Estimated by a model fitted to DFT

V3B2(201) [P4/mbm]/LiZnP(110) [F-43m] interface by estimated r2SCAN+rVV10 (remark: this method failed a lab check: work of separation) => ideal work of separation 2.6 J/m²
Au(111) [Fm-3m]/LaNbO4(22-1) [C2/c] interface by estimated r2SCAN+rVV10 (remark: this method failed a lab check: work of separation) => ideal work of separation 0.8 J/m²